# Approximate values from a learned model for possibly hypothetical materials

We ran ML-r2SCAN+rVV10 on amorphous La58Ti24Lu18 oxide (remark: a learned potential made the glass) and found that its E is 91 GPa. When amorphous Zn0.39Si0.31P0.3O1.76 is calculated with ML-r2SCAN+rVV10 (remark: a learned potential made the glass), the E is 60 GPa. We ran ML-r2SCAN+rVV10 on amorphous Si0.64H0.18C0.09O0.09 (ρ = 2.217 g/cm³) (remark: a learned potential made the glass) and found that its E is 97 GPa. When amorphous H40Si35Fe15O10 at 2.362 g/cm³ is calculated with ML-r2SCAN+rVV10 (remark: a learned potential made the glass), the E is 114 GPa. We ran ML-r2SCAN+rVV10 on amorphous Ti0.71Nb0.19Hf0.1O2.1 (remark: a learned potential made the glass) and found that its E is 116 GPa. When Co0.44W0.32Si0.16Cr0.08 glass is calculated with ML-r²SCAN (remark: a learned potential made the glass; the modulus is about 15% above a fully relaxed glass's), the E is 200 GPa. We ran ML-r2SCAN+rVV10 on amorphous Zr70La22Ti8 oxide (remark: a learned potential made the glass) and found that its E is 121 GPa. We ran ML-r2SCAN+rVV10 on amorphous Sb48Fe45P7 oxide (remark: a learned potential made the glass) and found that its E is 83 GPa. When amorphous silicon-boron-nitrogen-hydrogen (5 at.% Si, 67 at.% B, 14 at.% N and 14 at.% H, ρ = 1.953 g/cm³) is calculated with ML-r2SCAN+rVV10 (remark: a learned potential made the glass), the E is 171 GPa. When amorphous H53Ni25B15Ge7 is calculated with ML-r²SCAN (remark: a learned potential made the glass; the modulus is about 15% above a fully relaxed glass's), the E is 84 GPa. We ran ML-r2SCAN+rVV10 on amorphous Te45Ta21Nb20Y14 oxide (remark: a learned potential made the glass) and found that its E is 64 GPa. We ran ML-r2SCAN+rVV10 on amorphous Si50Ta41Al9 oxynitride with 19% N (remark: a learned potential made the glass) and found that its E is 96 GPa.